Predictions of a model fitted to DFT for real and hypothetical materials.

crystal & symmetry & method & estimated smallest valence-to-conduction band separation at the same k-point [eV] \\
\hline
SrZrSi2O7 & P21/c & ML-HSE06 & 6.78 \\
CaLaAsSe & No. 160 & ML-HSE06 & 1.80 \\
Ga$_2$NAs$_3$O$_{12}$ & No. 176 & ML-r²SCANh & 4.40 \\
NaCuHgHfO$_4$ & No. 10 & ML-HSE06 & 2.98 \\
CsI & No. 225 & ML-r²SCAN+rVV10 & 4.49 \\
ordered In$_{0.5}$Al$_{0.5}$BO$_3$ & No. 155 & ML-r2SCAN & 4.76 \\
Ba$_3$MgV$_2$O$_9$ & No. 164 & ML-HSE06 & 2.93 \\
Sr$_2$NpN$_3$ & No. 36 & ML-r2SCAN & 0.87 \\
Al$_2$Si$_2$O$_7$ & No. 227 & ML-r2SCAN & 5.87 \\
Y$_4$Pd$_2$ThTe$_8$ & No. 148 & ML-HSE06 & 1.12 \\
PbCd(BO$_3$)$_2$ & No. 148 & ML-r2SCAN & 2.41 \\
NaZnInSe$_3$ & No. 8 & ML-r²SCAN+rVV10 & 1.46 \\
Tl$_2$CdSiS$_4$ & No. 121 & ML-r²SCAN+rVV10 & 1.25 \\
LiHg$_2$V$_5$O$_{16}$ & No. 7 & ML-r²SCAN+U & 1.82 \\
Cs$_3$Tl$_2$Br$_5$ & No. 12 & ML-r²SCAN+rVV10 & 3.69 \\
Ga$_{16}$Po$_{21}$O$_3$ & No. 179 & ML-HSE06+D3 & 0.81 \\
PdGe2Te2S2 & C2/m & ML-HSE06 & 0.85 \\
LiBa$_2$NpTe$_5$ & No. 36 & ML-r²SCAN+rVV10 & 0.27 \\
Ca$_2$ZnSbAs & No. 156 & ML-HSE06 & 1.11 \\
La$_8$Cu$_3$O$_{16}$ & No. 1 & ML-GW (G0W0 from r²SCAN) & 1.07 \\
RbSrCdAs & No. 216 & ML-r2SCAN & 1.05 \\
CaZnAsF & No. 148 & ML-HSE06 & 1.92 \\
TlSiSe$_2$ & No. 12 & ML-HSE06 & 1.98 \\
LiFeTa$_2$O$_7$ & No. 38 & ML-r²SCAN+U & 2.61 \\